Estimates, from a fitted model

# ML-estimated formation enthalpy [eV/at.]; ML-estimated room-temperature thermal conductivity [W/m·K]; ML-estimated incompressibility [GPa]
SeNi4 is -0.12 8.8 156
Se4S9 is 0.00 1.92 10.5
Na3GaF6 is -3.06 2.99 47.9
EuTe0.0192O0.9408 is -3.15 2.44 107
Tm2Mn4WO14 is -2.48 2.50 165
SmWN3 is -1.08 5.2 182
Al0.04Cd0.96O is -1.41 5.9 144
LaRh is -0.71 32.6 79
LaGa2FeH2O7 is -2.17 2.68 126
TeSO5 is -1.28 1.87 42.3
ErCl3O9 is -0.71 1.77 28.8
LaCu2Cl7 is -1.56 0.79 23.5
YN3O9 is -0.98 2.07 23.5
CoBi is 0.10 15.9 107
Bi2Sn2O7 is -1.66 2.90 167
Cs12Cd2Pt3I12Br10 is -1.38 0.289 12.4
TiPt2O6 is -1.47 16.1 244
La3GaNiO7 is -3.03 2.10 135
H3GdCl6 is -1.55 1.27 20.3
CuH6CrO7 is -1.13 1.88 34.8
Yb3Ga5O12 is -2.86 5.9 179
LiClO2F2 is -1.04 1.13 14.8
Rb2PdCl4 is -1.65 1.15 13.6
YSCl is -2.52 3.23 31.3